Machine-learning estimates for known or invented materials (not calculations)

formula	space group	theory	result
Nb3Bi3O13	Cm	ML-hybrid DFT (HSE06)	ε∞ 5.25
CaAlO(PO₄)	P2₁/c, monoclinic	ML-r²SCAN+U and HSE06	ε∞ 2.52
Li6SrEuFe4(PO4)6	R-3	ML-HSE06, on the structure from r²SCAN+U	ε∞ 3.08
I₂HgGeP	Cmc2₁, orthorhombic	ML-DFT (r2SCAN)	optical dielectric constant calculated with r2SCAN 8.5
CuGaAlF₇	Cc, monoclinic	ML-hybrid DFT (HSE06)	ε∞ 2.13
Ca₂In₂O₇	Fd3̄m, cubic	ML-r²SCAN+U	ε∞ 4.61
GaAl₂As₃	P3m1, trigonal	ML-r²SCANh	ε∞ 8.8
AgO₂	P3̄m1, trigonal	ML-DFT (r2SCAN)	optical dielectric constant calculated with r2SCAN 9.9
Sc₂GeS₄	C2/m, monoclinic	ML-r²SCAN and r²SCAN+rVV10	ε∞ 9.3
SrLiPS₄	I4̄, tetragonal	ML-hybrid DFT (HSE06)	ε∞ 4.04
Y₇Hf₇Ta₇SiO₄₄	P312, trigonal	ML-r²SCAN and HSE06	ε∞ 4.07
K₃(MoO₃)(OH)	P2₁/m, monoclinic	ML-r²SCAN and r²SCAN+rVV10	ε∞ 2.62